Surrogate-model predictions

- bcc V(100)/tetragonal TaMoN(001) interface: estimated r²SCAN+rVV10 work of separation 4.67 J/m²
- Immm V3B4(001) on P63/mmc Ti3SiC2(0001): estimated r²SCAN+rVV10 work of separation 4.79 J/m²
- fcc Pb(100)/defect chalcopyrite ZnAl₂Se₄(100) interface: estimated r²SCAN+rVV10 (remark: this method failed a lab check: work of separation) work of separation 0.26 J/m²
- P3121 IrGe4(0001) on Fm-3m Rb2PbCl6(111): estimated r²SCAN+rVV10 (remark: this method failed a lab check: work of separation) work of separation 1.26 J/m²
- cubic Fe(100)/monoclinic YTaO₄(001) interface: estimated r²SCAN+rVV10 (remark: this method failed a lab check: work of separation) work of separation 1.46 J/m²
- hexagonal PdTe(101̄0)/orthorhombic SrNbO₃(100) interface: estimated r²SCAN+rVV10 work of separation 1.55 J/m²
- hexagonal C(0001)/CaCu5-type YCo₅(0001) interface: estimated r²SCAN+rVV10 work of separation 1.13 J/m²
- monoclinic HfTe₃(001)/tetragonal AgIn₅Se₈(001) interface: estimated r²SCAN+rVV10 (remark: this method failed a lab check: work of separation) work of separation 0.29 J/m²
- rhombohedral As(0001)/orthorhombic YGe₃(010) interface: estimated r²SCAN+rVV10 work of separation 1.56 J/m²
- rhombohedral Sb₂Te₂Se(0001)/cubic SrF₂(111) interface: estimated r²SCAN+rVV10 work of separation 0.25 J/m²
- CuAu(101) coating on NaCl(001): estimated r²SCAN+rVV10 (remark: this method failed a lab check: a work of adhesion's change between two substrates) work of separation 0.44 J/m²
- AlB2-type YbSi₂(101̄1)/orthorhombic HfSi(210) interface: estimated r²SCAN+rVV10 work of separation 1.81 J/m²
- Fm-3m Au(110) on Cmcm Nb2B3(111): estimated r²SCAN+rVV10 work of separation 2.95 J/m²
- cubic ZrC(100)/rhombohedral AlF₃(011̄2) interface: estimated r²SCAN+rVV10 (remark: this method failed a lab check: work of separation) work of separation 0.45 J/m²
- hexagonal MoC(112̄0)/orthorhombic Ru₄Si₃(010) interface: estimated r²SCAN+rVV10 work of separation 3.92 J/m²
- P63/mmc NiSb(10-10) on P4/nmm BiOF(001): estimated r²SCAN+rVV10 (remark: this method failed a lab check: work of separation) work of separation 0.25 J/m²
- tetragonal Ta₂Ni(101)/trigonal Ag₂F(101̄0) interface: estimated r²SCAN+rVV10 work of separation 3.33 J/m²
- P63/m Ti3Se4(10-10) on P-3m1 Cs2PtC2(11-20): estimated r²SCAN+rVV10 (remark: this method failed a lab check: work of separation) work of separation 1.59 J/m²
- P6/mmm ThIr5(0001) on P4/mmm MnPd(110): estimated r²SCAN+rVV10 work of separation 4.35 J/m²
- tetragonal ScPO₄(100)/tetragonal TeO₂(110) interface: estimated r²SCAN+rVV10 work of separation 0.61 J/m²
- Pt(111) coating on Sr-terminated SrVO₃(001): estimated r²SCAN+rVV10 (remark: this method has passed no lab check, and failed one on pairs that react) work of separation 1.62 J/m²
- tetragonal Hf₃Te₂(001)/tetragonal BiOI(001) interface: estimated r²SCAN+rVV10 (remark: this method failed a lab check: work of separation) work of separation 0.28 J/m²
- Zn(0001) on SrHfO3(001) (orthorhombic perovskite structure): estimated r²SCAN+rVV10 (remark: this method failed a lab check: a work of adhesion's change between two substrates) work of separation 0.83 J/m²
- bcc V(111)/tetragonal BaSe₃(100) interface: estimated r²SCAN+rVV10 (remark: this method failed a lab check: work of separation) work of separation 4.23 J/m²
- hexagonal Zn(0001)/cubic ScSe(100) interface: estimated r²SCAN+rVV10 work of separation 1.01 J/m²
- tetragonal CuAu(001)/tetragonal V₃B₂(201) interface: estimated r²SCAN+rVV10 work of separation 4.09 J/m²
- Fd-3m LuIr2(111) on Fm-3m Co2FeAl(111): estimated r²SCAN+rVV10 work of separation 3.89 J/m²
- hexagonal AuSn(0001)/tetragonal Zr₅Te₄(100) interface: estimated r²SCAN+rVV10 work of separation 1.33 J/m²
- Fm-3m Au(111) on Fm-3m SrF2(111): estimated r²SCAN+rVV10 (remark: this method failed a lab check: work of separation) work of separation 0.48 J/m²
- hcp Os(101̄0)/C49 ZrSi₂(010) interface: estimated r²SCAN+rVV10 work of separation 4.83 J/m²
- V(110) coating on NaTaO₃(010): estimated r²SCAN+rVV10 (remark: this method failed a lab check: a work of adhesion's change between two substrates) work of separation 1.23 J/m²
- Pm-3m VIr3(100) on I4/mcm SrS2(001): estimated r²SCAN+rVV10 (remark: this method failed a lab check: work of separation) work of separation 3.32 J/m²